Machine-learning estimates, not calculations

surrogate r2SCAN+rVV10 run on orthorhombic ZrSi(010) on orthorhombic perovskite NaMgF3(010) (remark: this method failed a lab check: work of separation) finished: work of separation = 0.66 J/m²
surrogate r2SCAN+rVV10 run on orthorhombic Ba2ZnBi2(110) on rhombohedral RbErS2(0001) finished: work of separation = 0.61 J/m²